ML-r²SCAN gives Bi₂ZnSnS₅ (Cmc2₁) a formation energy of -0.48 eV per atom.